celsian (barium aluminum silicate), (010) face / ML-r²SCAN / surface energy: 1.22 J/m²